Neural-network predictions for real and hypothetical materials.

Compound, Space group, Theory, Result
Rb5HSe4O13, "P2_13, No. 198", "ML-HSE06, on the structure from r2SCAN", electronic contribution to the relative permittivity at the HSE06 level 2.4
AgGaMo2S8, P21/m, ML-HSE06 hybrid DFT, ε_∞ 7.8